ML estimates for real and hypothetical materials:

Ca2 F6 Mg1 (P4_2/mnm), absolute temperature 300 K | ML-r2SCAN+U | isotopically pure lattice thermal conductivity 5.1 W/(m K)
Ba2 Bi5 Na2 Rb6 Tl3 (Cm), absolute temperature 300 K | ML-r2SCAN | isotopically pure lattice thermal conductivity 0.35 W/(m K)